Crystal, Space group, System, Method, Remark, Result
P63/mmc Hf(0001) on F-43m ZrCoBi(110), -, -, ML-r²SCAN+rVV10 with HSE06 band edges, this method failed a lab check, barrier height Φ_Bp 0.86 eV
tetragonal Zr6Rh5Au, P-4m2, -, ML-r2SCAN, -, lowest volume plasmon energy E_p 12.0 eV
Ba5Al2Si2Ni3Ir, Pm, -, ML-r2SCAN, -, Debye temperature 181 K
Mn2IrN2, P-3m1, -, ML-r2SCAN, -, N(E_F) 0.408 per eV per atom
"P3121 Se(10-10) on F-43m InP(111)B, fit 2", -, -, ML-r²SCAN+rVV10, -, d_min (film–substrate) 2.26 Å
GdZr6TaO16, I-4m2, at 300 K, ML-r2SCAN, -, heat-capacity-weighted mean anharmonic linewidth relative to frequency (%) 6.30
tetragonal Ti5Ni4Ru, P4/mmm, -, ML-r2SCAN, -, N(E_F) 0.91 per eV per atom
monoclinic ZnCoW3O8, C2, -, ML-r²SCAN+U, -, mean acoustic wave velocity 2.84 km s⁻¹